Compound, Symmetry, Theory, γ_surf [J m-2]
Rb2VO3(111) surface, "Cmce, orthorhombic", ML-r²SCAN, 0.32